Surrogate-model predictions

ML-estimated HSE06 predicts that a complex of Ge in place of one Al atom and substitutional P on the N sublattice in wurtzite AlN (P63mc) has a binding energy evaluated at the valence band's top of -0.86 eV.
estimated HSE06 predicts that a lanthanum atom occupying a hafnium site paired with molybdenum substituting for hafnium in m-HfO2 (remark: shallow levels aren't counted) has a (0/-1) level measured from the valence band maximum of 3.49 eV.
estimated HSE06 predicts that a complex of a Se atom occupying an O site and a K atom at an interstitial site in α-quartz SiO2 (remark: shallow levels aren't counted) has a ε(+1/-1) above the valence band maximum of 6.15 eV.
estimated HSE06 predicts that the nearest-neighbour configuration of one As atom in place of a host B atom and a single Be atom replacing B in h-BN has a binding energy (attraction positive) for As_B(0) + Be_B(-1) → As_B–Be_B(-1) of 0.26 eV.
ML-HSE06 predicts that the nearest-neighbour configuration of the Mn interstitial and Sn substituting for Al in α-Al2O3 has a complex binding energy, Sn_Al(+1) + Mn_i(+1) → Sn_Al–Mn_i(+2) of -0.23 eV.
ML-predicted HSE06 predicts that a Be interstitial paired with a Na atom at an interstitial site in 4H-SiC has a defect-pair binding energy for Be_i(+2) + Na_i(+1) → Be_i–Na_i(+3) of -0.71 eV.
estimated r2SCAN gives Ba hopping via vacancies in CaF2 (Fm-3m) (fluorite-type, on Ca's site, paired with a vacancy of Ca, charge -2) a migration enthalpy of 2.66 eV.
ML-estimated r2SCAN gives Pd(i) in the +2 charge state in germanium a kinetic barrier to long-range diffusion of 0.48 eV.
ML-estimated HSE06 gives Cu at a site normally held by Mo in the first coordination shell of Be on the Mo sublattice in 2H-MoS2 (P63/mmc) a binding energy evaluated at mid-gap of 0.47 eV.
surrogate DFT-HSE06 gives Ag on Si's site next to interstitial vanadium (V, which isn't a vacancy) in diamond cubic Si (Fd-3m) (remark: shallow levels aren't counted) a (+/0) charge transition level above the VBM of 0.3 eV.
surrogate HSE06 predicts that a complex of I substituting for O and Ti substituting for Zr in monoclinic ZrO2 (P21/c) (remark: shallow levels aren't counted) has an energy of the 0/-1 transition above the valence band top of 4.78 eV.
ML-estimated HSE06 gives the Cr interstitial with the Mn_i defect as its nearest neighbour in HfZrO4 (Pc) (an ordered alloy) (remark: shallow levels aren't counted) a transition level above valence band (+6/+5) of 1.54 eV.
estimated HSE06 predicts that a P_Mg substitution paired with substitutional scandium on the magnesium sublattice in rock-salt MgO has a binding energy associated with P_Mg(-2) + Sc_Mg(0) + e⁻ → P_Mg–Sc_Mg(-3) of 1.91 eV.
ML-estimated HSE06 gives the B_Ga-Sr_Ga pair in zinc-blende GaAs a binding energy (Fermi level at the valence band's top) of 0.45 eV.
estimated HSE06 predicts that the first-neighbour pair formed by Zn on the Ti sublattice and the N_i defect in anatase TiO2 has a binding energy associated with Zn_Ti(-2) + N_i(+2) → Zn_Ti–N_i(0) of 0.98 eV.
surrogate HSE06 gives S on O's site next to interstitial K in zincite (ZnO) a binding energy of the complex formed via S_O(0) + K_i(+1) → S_O–K_i(+1) of 0.09 eV.
ML-estimated HSE06 predicts that Re replacing an In atom paired with a Ta_Zn substitution in InGaZnO4 (P2/m) (an ordered alloy) has a binding energy (positive if they attract) (Re_In(+1) + Ta_Zn(+1) → Re_In–Ta_Zn(+2)) of 0.15 eV.
surrogate HSE06 gives a complex of a F interstitial defect and a vanadium interstitial defect in cubic In2O3 (remark: shallow levels aren't counted) a (2+/+) charge transition level above the VBM of 2.33 eV.
ML-r2SCAN gives migration of interstitial lanthanum in WS2 (P63/mmc) (bulk 2H, charge +3) a long-range migration barrier of 1.46 eV.
estimated HSE06 predicts that Zr_i [+2] in zinc-blende AlAs has a migration barrier of 1.97 eV.
ML-predicted HSE06 predicts that a complex of substitutional P on the Ga sublattice and the Ga vacancy in β-Ga2O3 has a Fermi-level-dependent binding energy at mid-gap of 2.56 eV.
estimated HSE06 predicts that F substituting for O directly beside a single Be atom replacing Zr in zircon-type ZrSiO4 (remark: shallow levels aren't counted) has a ε(+2/+1) measured down from the conduction band edge of 6.18 eV.
ML-r2SCAN predicts that vanadium migration by the interstitial mechanism in LiTaO3 (R3c) (rhombohedral, charge 0) has a migration barrier of 1.51 eV.
ML-estimated r2SCAN gives C migration by the vacancy mechanism in Si3N4 (P63/m) (β-phase, on N's site, paired with a vacancy of N, charge 0) a migration barrier of 4.98 eV.
ML-estimated HSE06 predicts that Ge-site Ga with an adjacent Ge vacancy in the -5 charge state in GeO2 (P42/mnm) (rutile) has a long-range migration barrier of 2.47 eV.
surrogate HSE06 gives a complex of substitutional Si on the O sublattice and a Ni atom at an interstitial site in hexagonal La2O3 (remark: shallow levels aren't counted) a +2/0 level below the conduction band minimum of 2.41 eV.
estimated r2SCAN gives Zr on the Ga site paired with a Ga vacancy in the 0 charge state in zinc-blende GaSb a migration barrier of 1.82 eV.
ML-predicted HSE06 predicts that the Ba_Ga-Ti_Ga complex in wurtzite GaN (P63mc) (remark: shallow levels aren't counted) has a ε(+1/0) measured down from the conduction band edge of 2.55 eV.
ML-predicted HSE06 predicts that vacancy-mediated tungsten diffusion in GaP (F-43m) (zinc-blende, on Ga's site, paired with a vacancy of Ga, charge -2) has a migration barrier of 2.41 eV.
ML-estimated HSE06 gives a complex of substitutional indium on the copper sublattice and substitutional phosphorus on the oxygen sublattice in Cu2O (Pn-3m) a binding energy (positive if they attract) (Fermi level at the conduction band's bottom) of 0.13 eV.
ML-estimated r2SCAN predicts that Fe on interstitial sites in the +1 charge state in Si2N2O (orthorhombic) has a migration barrier of 0.47 eV.